# Learned estimates of DFT results for real and hypothetical materials

[ML-r2SCAN] Cl in Al at 650 K: segregation free energy at grain boundaries (ΔF_seg) = -1.41 eV
[ML-r2SCAN] Hg solute in Ni at 600 K: segregation free energy at grain boundaries (ΔF_seg) = -0.80 eV
[ML-r2SCAN] In solute in Cu at 450 K: segregation free energy at grain boundaries (ΔF_seg) = -0.57 eV
[ML-r2SCAN] Pt solute in Al at 750 K: segregation free energy at grain boundaries (ΔF_seg) = -0.56 eV
[ML-r2SCAN] Zr solute in Al at 850 K: segregation free energy at grain boundaries (ΔF_seg) = -0.42 eV
[ML-r2SCAN] Cr solute in Rh at 550 K: segregation free energy at grain boundaries (ΔF_seg) = -0.11 eV
[ML-r2SCAN] Sc solute in Mo at 400 K: segregation free energy at grain boundaries (ΔF_seg) = -0.61 eV
[ML-r2SCAN] Ru solute in Ni at 800 K: segregation free energy at grain boundaries (ΔF_seg) = -0.23 eV
[ML-r2SCAN] Sr in Pt at 500 K: segregation free energy at grain boundaries (ΔF_seg) = -1.53 eV
[ML-r2SCAN] Mg solute in Co at 500 K: segregation free energy at grain boundaries (ΔF_seg) = -0.54 eV
[ML-r2SCAN] Zr solute in Al at 700 K: segregation free energy at grain boundaries (ΔF_seg) = -0.43 eV
[ML-r2SCAN] O solute in Pd at 900 K: segregation free energy at grain boundaries (ΔF_seg) = -0.49 eV
[ML-r2SCAN] Ti solute in Ru at 600 K: segregation free energy at grain boundaries (ΔF_seg) = -0.28 eV
[ML-r2SCAN] Nb solute in Ni at 550 K: segregation free energy at grain boundaries (ΔF_seg) = -0.62 eV
[ML-r2SCAN] P solute in Al at 600 K: segregation free energy at grain boundaries (ΔF_seg) = -0.58 eV
[ML-r2SCAN] In solute in Ag at 500 K: segregation free energy at grain boundaries (ΔF_seg) = -0.13 eV
[ML-r2SCAN] Be-doped hcp-Co at 400 K: segregation free energy at grain boundaries (ΔF_seg) = -0.30 eV
[ML-r2SCAN] Sb in Cu at 750 K: segregation free energy at grain boundaries (ΔF_seg) = -0.71 eV
[ML-r2SCAN] Sn in hcp Co at 600 K: segregation free energy at grain boundaries (ΔF_seg) = -0.56 eV
[ML-r2SCAN] B solute in Al at 650 K: segregation free energy at grain boundaries (ΔF_seg) = -0.80 eV
[ML-r2SCAN] Li solute in Cu at 900 K: segregation free energy at grain boundaries (ΔF_seg) = -0.23 eV
[ML-r2SCAN] Tc in Al at 850 K: segregation free energy at grain boundaries (ΔF_seg) = -0.27 eV
[ML-r2SCAN] Tc in Ni at 900 K: segregation free energy at grain boundaries (ΔF_seg) = -0.22 eV
[ML-r2SCAN] Cr-doped hcp-Co at 800 K: segregation free energy at grain boundaries (ΔF_seg) = -0.17 eV